* trigonal AsO2Tl (P3m1, No. 156): ML-DFT (r2SCAN) electron effective mass in the ab plane 0.52 m_0